Estimates from a network trained on simulations (not first-principles results):

According to ML-r²SCANh, La2Ti3Al2O12 in P3221 has an optical dielectric constant of 4.4.
At the ML-hybrid DFT (HSE06) level, monoclinic AgGa₁₅O₄₈Y₁₆ in P2₁/c shows an optical dielectric constant of 4.4.
At the ML-hybrid DFT (HSE06) level, Sn2TiO6 in P42/mnm shows an optical dielectric constant of 4.5.
According to ML-r²SCANh, triclinic Bi₄O₁₁Ta₂ in P1̄ has an optical dielectric constant of 5.3.
At the ML-HSE06, on the structure from r²SCAN+U level, monoclinic Cu₂Gd₂La₂O₁₀Zr in P2₁/c shows an optical dielectric constant of 4.6.
According to ML-r²SCANh, monoclinic C₆Cu₂N₆O₆Sn in C2/c has an optical dielectric constant of 3.1.
At the ML-r²SCAN+U and HSE06 level, orthorhombic K₃NiO₇SY in Pnma shows an optical dielectric constant of 2.8.
At the ML-DFT (r2SCAN) level, tetragonal Al₂Ca₃Ge₃O₁₂ in I4₁/acd shows an optical dielectric constant calculated with r2SCAN of 3.3.
At the ML-DFT (r2SCAN) level, triclinic lithium monoarsenide in P1 shows an optical dielectric constant of 13.
At the ML-DFT (r2SCAN) level, tetragonal BaCoCuO₅Y in P4/nmm shows an optical dielectric constant calculated with r2SCAN of 6.4.
According to ML-PBE0, SmScO3 in Pnma has an optical dielectric constant of 4.2.
According to ML-r²SCAN+U and HSE06, tetragonal Ba₂Co₂Cr₁₀O₂₃Sr₃ in P4/n has an optical dielectric constant of 4.7.
At the ML-DFT (r2SCAN) level, rhombohedral Ba₃IrO₆Sc in R3̄c shows an optical dielectric constant of 4.9.
According to ML-hybrid DFT (HSE06), rhombohedral platinic oxide in R3̄m has an optical dielectric constant of 6.4.
According to ML-hybrid DFT (HSE06), monoclinic Ca₈MgNiO₁₀ in Cc has an optical dielectric constant of 3.5.
At the ML-DFT (r2SCAN) level, orthorhombic ClI₂MgNa in Pnma shows an optical dielectric constant calculated with r2SCAN of 3.5.
At the ML-DFT (r2SCAN) level, orthorhombic MgS₃TeZn₃ in Pmn2₁ shows an optical dielectric constant calculated with r2SCAN of 5.4.
According to ML-r²SCAN+U and HSE06, tetragonal O₇SbSr₃V in I4mm has an optical dielectric constant of 4.2.
According to ML-DFT (r2SCAN), tetragonal F₁₈K₂Li₄Pb₃ in I4/mmm has an optical dielectric constant of 2.2.
At the ML-DFT (r2SCAN) level, Ca3GeO5 in Ama2 shows an optical dielectric constant calculated with r2SCAN of 3.2.
According to ML-hybrid DFT (HSE06), triclinic As₃InO₆ in P1̄ has an optical dielectric constant of 3.5.
According to ML-DFT (r2SCAN), Ba2La8Ti3Si3O26 in P21 has an optical dielectric constant of 4.1.
According to ML-hybrid DFT (HSE06), monoclinic FeO₃Sb in P2₁/c has an optical dielectric constant of 4.9.
At the ML-DFT (r2SCAN) level, rhombohedral S₂Sb₂Te in R3m shows an optical dielectric constant calculated with r2SCAN of 21.